Neural-network predictions (not calculations).

Crystal	Theory	Wad (unrelaxed) [J/m²]
In (001)/monolayer ZrSe₂ junction	ML-r2SCAN+rVV10	0.5
VSe₂/monolayer WSe₂ junction	ML-r2SCAN+rVV10	0.3
Ti (0001)/monolayer GeS junction	ML-r2SCAN+rVV10	5.5
NiAl (110)/monolayer HfSe₂ junction	ML-r2SCAN+rVV10	0.5
monolayer GaS on ZrN(100)	ML-r2SCAN+rVV10	1.5
monolayer SnSe on Pd(110)	ML-r2SCAN+rVV10	3.1
As (011̄2)/monolayer BiOBr junction	ML-r2SCAN+rVV10	0.3
Td-MoTe₂/monolayer WSi₂N₄ junction	ML-r2SCAN+rVV10	0.3
Au (110)/monolayer antimonene junction	ML-r2SCAN+rVV10	1.1
CoSi₂ (111)/monolayer α-In₂Se₃ (octahedral In down) junction	ML-r2SCAN+rVV10	1.2
monolayer WSSe (Se side down) on Hf(10-10)	ML-r2SCAN+rVV10	1.5
graphite/monolayer MoS₂ junction	ML-r2SCAN+rVV10	0.3
In (001)/monolayer Bi₂Te₃ junction	ML-r2SCAN+rVV10	0.4
monolayer GaTe on NiSi2(110)	ML-r2SCAN+rVV10	0.3
Pd (110)/monolayer MoSi₂N₄ junction	ML-r2SCAN+rVV10	0.7
Zn (0001)/monolayer GeS junction	ML-r2SCAN+rVV10	0.5
NiSi₂ (111)/monolayer HfS₂ junction	ML-r2SCAN+rVV10	0.5
monolayer WS2 on Ni(111)	ML-r2SCAN+rVV10	1.2
RuO₂ (110)/monolayer α-In₂Se₃ (octahedral In down) junction	ML-r2SCAN+rVV10	0.5
monolayer ZrSe2 on Ni(111)	ML-r2SCAN+rVV10	1.3
TaSe₂/monolayer ZrS₃ junction	ML-r2SCAN+rVV10	0.3
VS₂/monolayer ZrS₃ junction	ML-r2SCAN+rVV10	0.3
monolayer MoSSe (Se side down) on HfTe2	ML-r2SCAN+rVV10	0.3
monolayer SnSe on PdTe2	ML-r2SCAN+rVV10	0.4
monolayer BiOCl on Sb(01-12)	ML-r2SCAN+rVV10	0.3
VN (100)/monolayer WS₂ junction	ML-r2SCAN+rVV10	0.6
AuIn₂ (111)/monolayer GeSe junction	ML-r2SCAN+rVV10	0.6
Cu (100)/monolayer HfS₂ junction	ML-r2SCAN+rVV10	1.1
VN (100)/monolayer SnSe₂ junction	ML-r2SCAN+rVV10	0.9
Ru (101̄1)/monolayer arsenene junction	ML-r2SCAN+rVV10	2.9
TiTe₂/monolayer GeS junction	ML-r2SCAN+rVV10	0.3
TiN (100)/monolayer PtSe₂ junction	ML-r2SCAN+rVV10	1.0